Ba0.5Sr0.5HfO3/SrSnO3 on SrTiO3(001)
functional: an ML model of a dielectric-dependent hybrid + spin-orbit coupling
remark: this method failed a lab check
conduction band discontinuity ΔEc (positive if higher in SrSnO3): -1.64 eV

LaScO3/BaGeO3 heterojunction, coherently strained to (001)-oriented PrScO3
functional: an ML model of a dielectric-dependent hybrid + spin-orbit coupling
remark: this method failed a lab check
conduction band discontinuity ΔEc (positive if higher in BaGeO3): -4.04 eV

β-Al0.75Ga1.25O3/β-Al0.5In0.25Ga1.25O3 heterojunction, coherently strained to (010)-oriented β-Al0.75Ga1.25O3
functional: an ML model of a dielectric-dependent hybrid + spin-orbit coupling
remark: this method failed a lab check
conduction band discontinuity ΔEc (positive if higher in β-Al0.5In0.25Ga1.25O3): -0.62 eV

BaTiO3/BiAl0.5Ga0.5O3 heterojunction, coherently strained to (001)-oriented Ba0.5Pb0.5Hf0.25Sn0.75O3
functional: an ML model of a dielectric-dependent hybrid + spin-orbit coupling
remark: this method failed a lab check
conduction band discontinuity ΔEc (positive if higher in BiAl0.5Ga0.5O3): 0.14 eV

KTaO3/PbSnO3 on SrTiO3(001)
functional: an ML model of a dielectric-dependent hybrid + spin-orbit coupling
remark: this method failed a lab check
conduction band discontinuity ΔEc (positive if higher in PbSnO3): 0.09 eV

β-AlGaO3/β-Al0.75In0.5Ga0.75O3 heterojunction, coherently strained to (−201)-oriented β-Al0.5Ga1.5O3
functional: an ML model of a dielectric-dependent hybrid + spin-orbit coupling
remark: this method failed a lab check
conduction band discontinuity ΔEc (positive if higher in β-Al0.75In0.5Ga0.75O3): -0.74 eV

KNbO3/LaAl0.5In0.5O3 heterojunction, coherently strained to (001)-oriented BaHf0.25Ti0.75O3
functional: an ML model of a dielectric-dependent hybrid + spin-orbit coupling
remark: this method failed a lab check
conduction band discontinuity ΔEc (positive if higher in LaAl0.5In0.5O3): 3.10 eV

β-Al0.5In0.5GaO3/β-Al1.25In0.5Ga0.25O3 heterojunction, coherently strained to (010)-oriented β-AlIn0.5Ga0.5O3
functional: an ML model of a dielectric-dependent hybrid + spin-orbit coupling
remark: this method failed a lab check
conduction band discontinuity ΔEc (positive if higher in β-Al1.25In0.5Ga0.25O3): 0.50 eV

β-Ga2O3/β-AlGaO3 heterojunction, coherently strained to (−201)-oriented β-Al1.5In0.5O3
functional: an ML model of a dielectric-dependent hybrid + spin-orbit coupling
remark: this method failed a lab check
conduction band discontinuity ΔEc (positive if higher in β-AlGaO3): 0.84 eV

SrTiO3/La0.5Bi0.5ScO3 heterojunction, coherently strained to (001)-oriented K0.5Ag0.5TaO3
functional: an ML model of a dielectric-dependent hybrid + spin-orbit coupling
remark: this method failed a lab check
conduction band discontinuity ΔEc (positive if higher in La0.5Bi0.5ScO3): 1.00 eV

AgSbO3/BiAl0.25Sc0.75O3 heterojunction, coherently strained to (001)-oriented LaScO3
functional: an ML model of a dielectric-dependent hybrid + spin-orbit coupling
remark: this method failed a lab check
conduction band discontinuity ΔEc (positive if higher in BiAl0.25Sc0.75O3): 2.41 eV

NaTa0.25Sb0.75O3/BaZr0.75Ge0.25O3 heterojunction, coherently strained to (001)-oriented PbTiO3
functional: an ML model of a dielectric-dependent hybrid + spin-orbit coupling
remark: this method failed a lab check
conduction band discontinuity ΔEc (positive if higher in BaZr0.75Ge0.25O3): 1.79 eV